# Properties predicted by machine learning for materials that may not exist

compound, symmetry, functional, 589 nm refractive index
Cr2 In1 Li3 O6, C2/m, ML-r²SCAN+U shifted to the HSE06 gap, 2.00
Cu1 Nd1 Te2, Pnma, ML-r²SCAN+rVV10 shifted to the HSE06 gap, 4.19
Br1 Mn1 Sb1 Se2, Pnma, ML-r²SCAN+rVV10 shifted to the HSE06 gap, 3.59
Ba6 Bi3 In3 O10 S5, P-1, ML-r²SCAN shifted to the HSE06 gap with spin–orbit coupling, 2.47
Na4Ge2HI4Cl, P-3m1, "an ML model of an independent-particle absorption spectrum (r²SCAN, shifted to HSE06's gap)", 2.56
Ge1 Rb2 Se4 Zn1, Fddd, ML-r²SCAN+rVV10 shifted to the HSE06 gap, 2.30
C11H14AuF4NOS, P-1, ML-r²SCAN+rVV10 shifted to the HSE06 gap, 1.77
Ba1 Cu4 Sr1 Te4, P21/m, ML-r²SCAN shifted to the HSE06 gap with spin–orbit coupling, 3.64
F6 Hg1 Ta1, C2/m, ML-r²SCAN+rVV10 shifted to the HSE06 gap, 1.64
Mg1 O6 Pd3, Cmmm, ML-r²SCAN+U shifted to the HSE06 gap, 3.75
Cs1 O8 Y5, C2/m, ML-r²SCAN shifted to the HSE06 gap, 1.89
Ca3 O2 Sn1 Zn1, P-1, ML-r²SCAN shifted to the HSE06 gap, 3.54
Ca1 Ga2 O6 Pt1, C2/c, ML-r²SCAN shifted to the HSE06 gap, 2.06
MgGa4Sb4S, R3m, ML-r²SCAN+rVV10 shifted to the HSE06 gap, 3.99
C3H12Li2Br2N6S3, P2/c, ML-r²SCAN+rVV10 shifted to the HSE06 gap, 1.80
B10 H13 N1 O6, P1, ML-r²SCAN+rVV10 shifted to the HSE06 gap, 1.64
Au2 Ca1 Sn2 Ti1, I-42d, ML-r²SCAN shifted to the HSE06 gap, 4.59
Br1 H1 Mn1 O1, C2/m, ML-r²SCAN+U shifted to the HSE06 gap, 1.86
Cu1 F8 K2 Rb1, P2/m, ML-r²SCAN shifted to the HSE06 gap, 1.66
Ni11 O21 Ta4, P-3c1, ML-r²SCAN+U shifted to the HSE06 gap, 2.18
Br5 H1 Rb2 Sr1, Cmc21, ML-r²SCAN shifted to the HSE06 gap with spin–orbit coupling, 1.71
Bi1 La1 Mg1 O6 Si1, R3, ML-r²SCAN shifted to the HSE06 gap with spin–orbit coupling, 2.22
Ca3 O9 Sc2 Te1, P-3m1, ML-r²SCAN shifted to the HSE06 gap, 1.94
Ag2AsPd2RhF12, P21, ML-r²SCAN shifted to the HSE06 gap, 1.94
Al4 H2 O12 Si2 Sr1, Cc, ML-r²SCAN shifted to the HSE06 gap, 1.62
C3H5LiN4O3S, P21/c, ML-r²SCAN+rVV10 shifted to the HSE06 gap, 1.65
K4 Mg1 O12 U3, Im-3m, ML-r²SCAN shifted to the HSE06 gap with spin–orbit coupling, 2.04
Ca1 O8 P2 W1, C2/m, ML-r²SCAN+U shifted to the HSE06 gap, 1.86
Cl1 La3 O8 Si2, Pnma, ML-r²SCAN shifted to the HSE06 gap, 1.83
Cl1 H4 I1 Lu2 O4, P21/m, ML-r²SCAN+rVV10 shifted to the HSE06 gap, 1.95
As1 Se2 Tl1, R-3m, ML-r²SCAN+rVV10 shifted to the HSE06 gap, 6.00
As1 Ga1 Gd4 S9, Aea2, ML-r²SCAN shifted to the HSE06 gap, 2.76